Surrogate-model predictions

crystal & symmetry & case & theory & remark & result \\
\hline
HfO2 & Pca21 & one Na atom in an interstitial position immediately neighbouring Be substituting for Hf & ML-estimated HSE06 & shallow levels aren't counted & energy of the +1/-1 transition below the conduction band bottom 4.9 eV \\
wurtzite AlN & P63mc & Ni on Al's site next to interstitial Be & ML-estimated HSE06 & shallow levels aren't counted & ε(0/-1) measured down from the conduction band edge 1.05 eV \\
Hf0.5Zr0.5O2 in hafnia's polar orthorhombic form, with Hf and Zr in alternate (001) planes & - & Na substituting for Zr paired with an extra, interstitial Cu atom & surrogate HSE06 & shallow levels aren't counted & CBM-referenced depth of ε(-1/-2) 2.51 eV \\